Formula, Space group, Case, Functional, Remark, (0/+1) charge transition level above the VBM [eV]
Ge3Ir2S3, R-3, Ir vacancy, ML-HSE06, further charges may be stable, 0.06
Y3Ti8BiO22, C2/m, Ti antisite on the Y site, ML-r²SCAN with HSE06 band edges, further charges may be stable, 3.14
GeSiS3, P21/c, Si antisite on the Ge site, ML-r²SCAN+rVV10 with HSE06 band edges, further charges may be stable, 0.84
BeZn4Se4S, Imm2, Al replacing Be, ML-HSE06, further charges may be stable, 2.93
tin dioxide, P42/mnm, N replacing O, ML-r²SCAN with HSE06 band edges, further charges may be stable, 0.52
stannite silver zinc tin sulfide, -, Ga replacing Zn, ML-HSE06, further charges may be stable, 1.33
CsMgFePdF9, Pmmm, Mg antisite on the Cs site, ML-DD-RSH-CAM, further charges may be stable, 3.18
lanthanum metaborate, C2/c, Zr replacing La, ML-DD-RSH-CAM, further charges may be stable, 5.95
Mg2HgGeS4, Pmn21, Al on Ge's site, ML-HSE06, further charges may be stable, 0.62
Y25GaS39, P1, Y antisite on the Ga site, ML-DD-RSH-CAM, further charges may be stable, 0.60
calcium indate, Cccm, Sn replacing In, ML-r²SCAN with HSE06 band edges, further charges may be stable, 3.33
Be2ZnSe3, Cc, Al replacing Zn, ML-HSE06, further charges may be stable, 3.29
lithium peroxide, C2/m, H at an interstitial site, ML-HSE06, further charges may be stable, 0.62
samarium disulfide, C2/m, Zr replacing Sm, ML-HSE06, further charges may be stable; 4f levels left out, 1.93
Y4Mg3S9, I41/amd, La replacing Mg, ML-r²SCAN with HSE06 band edges, further charges may be stable, 2.71
LiGaTe2, I-42d, Nb on Li's site, ML-r²SCAN+rVV10 with HSE06 band edges, further charges may be stable, 1.32
ZnY2O4, Pnma, Zn antisite on the Y site, ML-HSE06, further charges may be stable, 0.51
Ta2Sb4O11, P-1, Ge replacing Sb, ML-r²SCAN with HSE06 band edges, further charges may be stable, 1.31
BaMg2Bi2, P-3m1, Sn on Bi's site, ML-HSE06, further charges may be stable, 0.01
Sm3LaO6, R-3, O self-interstitial, ML-HSE06, further charges may be stable; 4f levels left out, 0.58
ordered AlSb0.75P0.25, P-43m, Zn replacing Al, ML-HSE06, further charges may be stable, 0.01
CuHf2N3, R-3m, Nb on Hf's site, ML-r²SCAN with HSE06 band edges, further charges may be stable, 1.78
Zr3O3N2, Cm, O vacancy defect, ML-r²SCAN with HSE06 band edges, further charges may be stable, 2.93
copper cadmium tin sulfide, I-42m, In replacing Cd, ML-HSE06, further charges may be stable, 1.06
ordered Ga0.75Al0.25P, I-42m, Si replacing Al, ML-HSE06, further charges may be stable, 2.26
BaAl2O(BO3)2, R32, O self-interstitial, ML-r²SCAN with HSE06 band edges, further charges may be stable, 0.87
ScPSe3S, P-1, In on Sc's site, ML-HSE06, further charges may be stable, 0.15
Bi2(SeO3)2(SeO4), C2/c, Cl replacing O, ML-HSE06, further charges may be stable, 2.49
YCuS2, P21/c, Ag replacing Cu, ML-HSE06, further charges may be stable, 0.10
Mg2Si2As3P, C2, P vacancy defect, ML-HSE06, further charges may be stable, 0.86
Na3InP2, P21/c, Gd replacing Na, ML-HSE06, further charges may be stable; 4f levels left out, 1.42
CuRhO2, R-3m, F replacing O, ML-HSE06, further charges may be stable, 1.48